Learned estimates of DFT results for real and hypothetical materials (not simulated directly):

ML-r²SCAN+rVV10 run on orthorhombic FeAs2(101) covered by tetragonal LaSF(101) (remark: this method failed a lab check) finished: work of interfacial separation = 1.10 J/m2
ML-r²SCAN+rVV10 run on P63/mcm Nb5N6(10-10) on F-43m InP(111)B (remark: this method failed a lab check) finished: work of interfacial separation = 2.56 J/m2
ML-r²SCAN+rVV10 run on cubic LaPd3(100) covered by orthorhombic PtSi(011) (remark: this method failed a lab check) finished: work of interfacial separation = 3.40 J/m2
ML-r²SCAN+rVV10 run on tetragonal CuAlS2(110) covered by cubic TiIr3(100) (remark: this method failed a lab check) finished: work of interfacial separation = 2.59 J/m2
ML-r²SCAN+rVV10 run on rhombohedral Sb2Te3(0001) covered by hexagonal Dy(0001) (remark: this method failed a lab check) finished: work of interfacial separation = 2.09 J/m2
ML-r²SCAN+rVV10 run on tetragonal Cu2ZnSnS4(100) covered by cubic LaTe(100) (remark: this method failed a lab check) finished: work of interfacial separation = 1.56 J/m2
ML-r²SCAN+rVV10 run on cubic PbTiO3(100) covered by rhombohedral PtCoO2(0001) (remark: this method failed a lab check) finished: work of interfacial separation = 3.24 J/m2
ML-r²SCAN+rVV10 run on I4/mmm TiAl3(001) on R-3m RbLaS2(0001) (remark: this method failed a lab check) finished: work of interfacial separation = 0.23 J/m2